Estimates, from a fitted model

# ML-estimated enthalpy of formation [eV/atom]; ML-estimated Debye temperature θ_D [K]; ML-estimated volume per atom [Å³/atom]
Mg2ZnN2: -0.64 549 12.3
Mo8O: -0.22 384 14.7
NaN: -0.09 387 14.6
Cr2Nb2O11: -2.2 347 14.6
Sm4Mg2Cd2Ge4C: -0.64 305 22
CsFe(SO4)2: -1.8 332 15.1
Li3Bi2: -0.49 182 22
Cs5Cr9Te9S: -0.67 153 30
Ca3Sc2O6: -3.6 558 13.2
V23Tm6 [Fm-3m]: 0.02 245 16.7
Ca0.88Fe0.12O: -3.0 591 13.7
F3PO5Br2: -1.1 200 15.8
Yb3Se4Cl: -2.0 208 25
Ca8Pb3: -0.56 222 33
NbCu3: 0.00 336 13.3
Au0.99Sb0.01: 0.02 159 17.0
MgNb: 0.06 345 19.4
KI3: -0.8 97.0 44
Ti3Mo: -0.07 267 16.7
Ni2Ge3O8: -1.8 562 10.3
NaTe3: -0.39 149 33
NiIr6O13: -0.9 405 10.7
CsCa4Bi3Te6S21: -0.68 196 26
Sn0.1W0.9N0.86: -0.27 418 11.2